| crystal | space group | case | theory | remark | result |
|---|---|---|---|---|---|
| Bi2AuScSe5 | Cmc21, #36 | - | ML-r²SCAN+rVV10 | - | hole mass 0.7 m_e |
| a-Si0.61N0.2H0.19 (1.855 g/cm3) | - | - | ML-r²SCAN+rVV10 | a learned potential made the glass | formation energy -0.1 eV/atom |
| C2H6SrI8O4 | C2/c, #15 | neutral vacancy on the O sublattice, oxygen-rich environment | ML-r²SCAN+rVV10 | - | defect formation energy 3.1 eV |
| amorphous B59H29Si12 at 1.875 g/cm³ | - | - | ML-r²SCAN+rVV10 | a learned potential made the glass | formation energy 0.1 eV/atom |
| ZrGe on GaN(0001) | - | - | ML-r²SCAN with HSE06 band edges | this method failed a lab check | electron barrier 0.9 eV |
| amorphous As39Ga10Se51 | - | - | an ML model of a learned potential | - | density 4.4 g/cm³ |
| PbBiO(VO4) | C2/m, #12 | - | ML-DFT-r2SCAN | - | hole mass 1.7 m_e |
| Ca16MnSi7O32 | P1, #1 | - | ML-PBE0 | - | predicted band gap 4.2 eV |
| a-ZrO2-HfO2-SrO (23 mol% HfO2 and 14 mol% SrO, balance ZrO2) | - | - | ML-r²SCAN+rVV10 | a learned potential made the glass | density 6.2 g/cm³ |
| HfAgAuIr | F-43m, #216 | - | ML-DFT-r2SCAN | - | shear modulus 38 GPa |
| strontium (111)/aluminum fluoride (10−10) interface | - | - | ML-r²SCAN+rVV10 with HSE06 band edges | - | electron barrier 2.2 eV |
| ScNiGa2/InAlP2 (110) | - | - | ML-DFT-r2SCAN | - | interface energy 0.4 J/m² |